Estimated by a model fitted to DFT

| Crystal | Symmetry | System | Method | Result |
|---|---|---|---|---|
| hexagonal La2O3 | - | Al on La's site next to Cd on La's site | ML-estimated HSE06 | binding energy evaluated at the conduction band's bottom -0.08 eV |
| polar orthorhombic HfO2 | - | Co interstitial beside C at an O site | estimated HSE06 | binding energy of the complex formed via C_O(+6) + Co_i(+2) → C_O–Co_i(+8) -1.88 eV |
| ZrSiO4 | I41/amd | Na atom occupying a Zr site beside a La_Zr substitution | ML-estimated HSE06 | energy gain upon La_Zr(-1) + Na_Zr(0) → La_Zr–Na_Zr(-1) 0.41 eV |
| 2H-WSe2 | - | complex of sulfur in place of one selenium atom and a chromium atom at an interstitial site | ML-predicted HSE06 | binding energy for all-neutral constituents 0.14 eV |
| zinc-blende GaAs | - | complex of Ba on the Ga sublattice and the K interstitial at nearest-neighbour separation | ML-HSE06 | energy lowering upon pairing, Ba_Ga(-1) + K_i(+1) → Ba_Ga–K_i(0) 0.5 eV |
| zinc-blende CdTe | F-43m | La atom occupying a Cd site paired with Li on the Cd site | estimated HSE06 | energy lowering upon pairing, La_Cd(+1) + Li_Cd(-1) → La_Cd–Li_Cd(0) 0.35 eV |
| diamond cubic Si | - | one In atom in place of a host Si atom next to an extra N atom between lattice sites | estimated HSE06 | binding energy (attraction positive) for In_Si(-1) + N_i(0) → In_Si–N_i(-1) 0.47 eV |
| wurtzite GaN | P63mc | substitutional Re on the Ga sublattice beside Mg on the Ga site | surrogate HSE06 | energy lowering upon pairing, Mg_Ga(-1) + Re_Ga(+2) → Mg_Ga–Re_Ga(+1) 1.02 eV |
| InGaZnO4 | P2/m | nearest-neighbor pair of a Zn_Ga substitution and yttrium replacing an indium atom, an ordered alloy | ML-estimated HSE06 | binding energy, neutral complex from neutral partners 0.06 eV |
| In0.5Ga0.5As, with In and Ga in alternate (001) planes (the real alloy is mostly random) | - | Sn on In's site next to Y on Ga's site | surrogate HSE06 | binding energy at E_F = the conduction band's bottom 0.02 eV |
| bixbyite In2O3 | - | interstitial Cr atom next to P on the In sublattice | surrogate HSE06 | neutral binding energy 1.59 eV |
| cuprite (Cu2O) | - | complex of one Ca atom in place of a host Cu atom and substitutional Mn on the Cu site at nearest-neighbour separation | ML-estimated HSE06 | binding energy, neutral complex from neutral partners 0.59 eV |